At the ML-DFT-r2SCAN level, a (101)-oriented ZrMg2S4 surface in P4122 shows an ionization energy of 5.85 eV. According to ML-r2SCAN with HSE06 band edges, CoGa on Ge(111) (remark: this method failed a lab check) has a Φ_Bn of 0.59 eV.